compound & theory & remark & result \\
\hline
interface of Al0.4375Ga0.5625As0.9375Sb0.0625 with In0.375Ga0.625As, (001) orientation, at the in-plane lattice constant of InP & ML-HSE06 + spin-orbit coupling & this method failed a lab check & VBM of Al0.4375Ga0.5625As0.9375Sb0.0625 relative to In0.375Ga0.625As -0.05 eV \\
Hg0.25Mg0.75Se0.75Te0.25/InP on In0.5Ga0.5As(001) & ML-HSE06 + spin-orbit coupling & this method failed a lab check & VBM of Hg0.25Mg0.75Se0.75Te0.25 relative to InP -0.21 eV \\
In0.6875Ga0.3125As/CdS0.875Se0.125 on InP(001) & ML-HSE06 + spin-orbit coupling & this method failed a lab check & VBM of In0.6875Ga0.3125As relative to CdS0.875Se0.125 1.28 eV \\
Hg0.4375Cd0.5625S/In0.5625Al0.1875Ga0.25As on In0.625Ga0.375As(001) & ML-HSE06 + spin-orbit coupling & this method failed a lab check & VBM of Hg0.4375Cd0.5625S relative to In0.5625Al0.1875Ga0.25As -0.83 eV \\
In0.1875Al0.8125As/In0.3125Ga0.6875As0.5Sb0.5 on GaAs(001) & ML-HSE06 + spin-orbit coupling & this method failed a lab check & VBM of In0.1875Al0.8125As relative to In0.3125Ga0.6875As0.5Sb0.5 -1.17 eV \\
interface of Al0.9375Ga0.0625Sb with In0.3125Al0.6875As, (001) orientation, at the in-plane lattice constant of InP & ML-HSE06 + spin-orbit coupling & this method failed a lab check & VBM of Al0.9375Ga0.0625Sb relative to In0.3125Al0.6875As 0.80 eV \\
interface of In0.1875Ga0.8125As with In0.5Al0.5As0.0625P0.9375, (110) orientation, at the in-plane lattice constant of AlAs & ML-HSE06 + spin-orbit coupling & this method failed a lab check & VBM of In0.1875Ga0.8125As relative to In0.5Al0.5As0.0625P0.9375 0.79 eV \\
Si/Si0.96875Ge0.03125 on Si0.5Ge0.5(001) & ML-HSE06 + spin-orbit coupling & this method failed a lab check & VBM of Si relative to Si0.96875Ge0.03125 -0.02 eV \\